Machine-learned estimates follow: all values approximate what the named method would give, and none is a calculation or measurement. Some random noise has been added.

The table lists the ML-predicted r²SCAN relaxed interfacial work of separation for the Sb(0001)/MoO2(010) junction incorporating F impurities at 2.8e14 cm⁻² (remark: not checked against measurements) as about 0.1 J/m^2.
Modelling a strontium–platinum defect pair (Sr_{Ge}–Pt_{Ge}) in Ge with ML-predicted HSE, one finds that the binding energy (positive if they attract) (between neutral defects) is 1.6 eV.
The interstitial trapping energy that ML-predicted HSE assigns to the complex formed when the H_i defect joins a vacancy whose nearest neighbours include four Te in silicon (Si) (remark: all defects neutral) is 0.7 eV.
This section concerns the Zr-W pair (Zr$_\text{C}$–W$_\text{C}$) in C (Fd$\bar{3}$m, cubic), whose binding energy (positive if they attract) (between neutral defects) in ML-predicted HSE is about 1.3 eV.
Density functional theory with ML-predicted r²SCAN puts the work of adhesion (energy per area to part the interface into relaxed surfaces, leaving the impurity where the energy is lower) for Si-terminated La2SiO5(010) covered first with 9.7 atoms of Cl per square nanometre and then with K(110) (remark: not checked against measurements) at 0.6 J/m^2.
In the case of the Pd-Ti pair (Pd_i–Ti_i) in zinc-blende GaP (#216), the binding energy of the complex (neutral defects, > 0 is attractive) from ML-predicted HSE is 1.1 eV.
Q: What is the ML-predicted HSE Eb for neutral pair from neutral constituents (positive means attraction) for Mn on Si's site next to interstitial Ru in zinc-blende SiGe (F-43m, an ordered alloy)? A: 1.7 eV.
The ML-predicted HSE value of the binding energy of the complex (positive means attraction) for neutral pair from neutral constituents for Ca-site Co next to a Ca-site vacancy in CaF2 (Fm-3m) is 6.41 eV.
[ML-predicted r2SCAN+rVV10] The relaxed separation work for the Rh(001)/AlF3(10-10) interface after the addition of 2.5 atoms/nm² of C (remark: this method failed a lab check: a work of adhesion's change between two substrates) is 0.1 J/m^2.
Entry for RuAl(110) deposited over S at 12.6 atoms per nm² on B-terminated ZrB2(0001) (remark: this method has passed no lab check, and failed one on pairs that react): ML-predicted r2SCAN+rVV10 relaxed film-substrate work of separation = 1.2 J/m^2.
At the ML-predicted HSE level, the Eb (neutral pair from neutral constituents, energy released on pairing) for the complex formed by a Zr interstitial and a Ti interstitial (Zr_i–Ti_i) in Si is 1.4 eV.
This section concerns Zn at an interstitial site at the Co/Si(001) interface (remark: an idealized interface), whose dopant segregation energy (positive if the dopant prefers the semiconductor interior to every interface site) in ML-predicted r²SCAN is -2.44 eV.
Entry for a substitutional Mg atom at the interface of SiGe(001) with an overlayer of LuSi (remark: an idealized interface): ML-predicted r²SCAN best-site segregation energy = -1.7 eV.
Modelling Al at a site normally held by Si at the boundary between Si(001) and a film of a-Sn0.6Zn0.4O1.6 (remark: an idealized interface; a learned potential made the glass) with ML-predicted r²SCAN, one finds that the dopant segregation energy (best interface site relative to the semiconductor interior, negative if the interface is preferred) is -0.6 eV.
For the relaxed film-substrate work of separation for the interface between Ni(111) and RuO2(100) containing 7.2 atoms/nm² of O (remark: this method has passed no lab check, and failed one on pairs that react), the ML-predicted r2SCAN+rVV10 value is 2.06 J/m^2.
